1. (011̄1) Bi₂Te₃ surface in P3̄m1, from the bulk band edges: ML-HSE ionization energy 5.20 eV
2. a-Ti₀.₆Nb₀.₄O₂.₂/InAlAs₂ stack: ML-r²SCAN with hybrid band edges (remark: a learned potential made the glass; this method failed a lab check) electron barrier height 0.40 eV
3. KCuCeSe₃ in Cmcm: ML-r²SCAN+rVV10 conduction-band effective mass 34 m_e
4. Lu₅Si₃C in P6₃/mcm, V(Si)⁰ center, Si-rich: ML-r²SCAN ΔEf 2.34 eV